Compound  Space group  Method  Remark  Result
Si0.88Al0.12O0.78N0.78 glass  -  ML-r²SCAN+rVV10  a learned potential made the glass  formation energy -1.9 eV/atom
C10H13BrN4O3  P-1  ML-r²SCAN+rVV10  -  electron effective mass 8 m_e
Fe/AlGaN2(10-10) interface  -  ML-r²SCAN with HSE06 band edges  this method failed a lab check  electron barrier 1.9 eV
CsGdCr2O8  P-3m1  ML-r²SCAN  -  electron effective mass 2.0 m_e